Machine-learning estimates, not calculations

rhombohedral NiS(02-21)/hexagonal Hf5Ge3(10-10) junction / surrogate r2SCAN+rVV10 / interfacial work of separation: 3.6 J/m²
α-V3S(101)/rhombohedral Bi(01-15) junction / surrogate r2SCAN+rVV10 / interfacial work of separation: 1.8 J/m²
Na(110) on X2 oxyorthosilicate-structured Y2SiO5(001) / surrogate r2SCAN+rVV10 (remark: this method failed a lab check: a work of adhesion's change between two substrates) / interfacial work of separation: 0.7 J/m²
D022 NbGa3(112)/tetragonal WO3(001) junction / surrogate r2SCAN+rVV10 (remark: this method failed a lab check: work of separation) / interfacial work of separation: 1.3 J/m²
hexagonal Be(0001)/orthorhombic Zn2SnO4(101) [spinel (111)] junction / surrogate r2SCAN+rVV10 (remark: this method failed a lab check: work of separation) / interfacial work of separation: 2.4 J/m²
C15 ScNi2(110)/tetragonal TaTe4(110) junction / surrogate r2SCAN+rVV10 / interfacial work of separation: 2.5 J/m²
hexagonal NbN(10-12)/cubic TiIr3(110) junction / surrogate r2SCAN+rVV10 / interfacial work of separation: 5.4 J/m²
Ir(001) on sinoite-structured Si2N2O(110) / surrogate r2SCAN+rVV10 (remark: this method failed its lab check) / interfacial work of separation: 2.3 J/m²
orthorhombic SrH2(001)/orthorhombic InVO4(010) junction / surrogate r2SCAN+rVV10 / interfacial work of separation: 1.3 J/m²
tetragonal HfSiS(001)/orthorhombic Ni2Ge(001) junction / surrogate r2SCAN+rVV10 / interfacial work of separation: 1.7 J/m²
cubic PtAl(111)/monoclinic TaSe3(10-1) junction / surrogate r2SCAN+rVV10 / interfacial work of separation: 1 J/m²
tetragonal CoPt(100)/bcc W(110) junction / surrogate r2SCAN+rVV10 / interfacial work of separation: 5.6 J/m²